Rough figures, taken from calculations and perturbed at random

With approximate HSE06, we obtain for a pair made of C replacing Si and Sn replacing Ge in zincblende SiGe (alloy with ordered site occupancy) (remark: C_Si–Sn_Ge(0) can rearrange into a lower defect; C_Si(0) can rearrange into a lower defect; Sn_Ge(0) can rearrange into a lower defect) a binding energy (positive if they attract) (Fermi level at mid-gap) of 0.35 eV.
With approximate HSE06, we obtain for Ga replacing Sn in alpha-stannous oxide (P4/nmm, no. 129) a transition level above valence band (+1/0) of 0.56 eV.